Estimated by a model fitted to DFT

Within ML-estimated r2SCAN+rVV10, a copper germanium sulfide (010) [Cc]/barium fluoride (111) [Fm-3m] junction is found to have an ideal work of separation of 0.57 J/m².
Within ML-estimated r2SCAN+rVV10, a TiTc(110) [Pm-3m]/SrPd5(10-10) [P6/mmm] junction is found to have an ideal work of separation of 4.33 J/m².
a CaMg2As2(0001) [P-3m1]/zinc sulfide (10-10) [P63mc] [4H polytype] junction was studied in ML-estimated r2SCAN+rVV10, where its ideal work of separation equals 0.75 J/m².
a boron phosphide (110) [F-43m]/strontium pyroniobate (010) [Cmc21] junction was studied in ML-estimated r2SCAN+rVV10, where its ideal work of separation equals 0.44 J/m².
Within ML-estimated r2SCAN+rVV10, a zirconium dihydride (112) [I4/mmm]/magnesium(10-10) [P63/mmc] junction is found to have an ideal work of separation of 1.71 J/m².
Within ML-estimated r2SCAN+rVV10, P-3m1 CaCd2Sb2(0001) on R-3m TlErS2(0001) is found to have an ideal work of separation of 0.31 J/m².
Within ML-estimated r2SCAN+rVV10, Cmcm ScGe2(001) on P42/mnm ZnF2(100) (remark: this method failed a lab check: work of separation) is found to have an ideal work of separation of 1.41 J/m².
the barium(110)/thortveitite-structured scandium disilicate (110) interface was studied in ML-estimated r2SCAN+rVV10 (remark: this method failed a lab check: a work of adhesion's change between two substrates), where its ideal work of separation equals 0.74 J/m².
Within ML-estimated r2SCAN+rVV10, a tungsten(110) [Im-3m]/lithium cyanamide (101) [I4/mmm] junction (remark: this method failed a lab check: work of separation) is found to have an ideal work of separation of 0.59 J/m².
Within ML-estimated r2SCAN+rVV10, an aluminum diboride (0001) [P6/mmm]/boron nitride (110) [F-43m] junction (remark: this method failed a lab check: work of separation) is found to have an ideal work of separation of 1.51 J/m².
a trinickel diselenide (10-11) [R32]/cadmium selenide (110) [F-43m] junction was studied in ML-estimated r2SCAN+rVV10 (remark: this method failed a lab check: work of separation), where its ideal work of separation equals 0.66 J/m².
a titanium trialuminide (001) [I4/mmm]/copper indium telluride (001) [I-42d] junction was studied in ML-estimated r2SCAN+rVV10 (remark: this method failed a lab check: work of separation), where its ideal work of separation equals 2.01 J/m².